{"formula": "tetragonal KMg₄Sb₂As", "sg": "P4/mmm", "xc": "ML-r2SCAN+rVV10", "estimated E_gap with SO coupling [eV]": 1.0}
{"formula": "monoclinic ordered MgSb₀.₄As₀.₆P", "sg": "Pm", "xc": "ML-HSE06", "estimated E_gap with SO coupling [eV]": 0.7}